- Mg2SnGeP4 (I-4), neutral P vacancy, P-rich: ML-DFT (r2SCAN) defect formation enthalpy ΔH_f 2.25 eV
- Fm-3m ZnO(100) contacted by Pm-3m YAg(110): ML-r2SCAN+rVV10 with HSE06 band edges (remark: this method failed a lab check) n-type SBH -0.16 eV
- trigonal KCaBe2B2O6F (P-31c), calculated at 300 K: ML-DFT (r2SCAN) phonon thermal conductivity of the isotopically pure crystal 4.5 W/(m K)
- rhombohedral UHSeCl (R3m): ML-r2SCAN+rVV10 E_f -1.40 eV per atom